| crystal | symmetry | theory | longitudinal acoustic velocity [km/s] |
|---|---|---|---|
| orthorhombic AuPdCa4N2 | #38 | ML-DFT (r2SCAN) | 4.59 |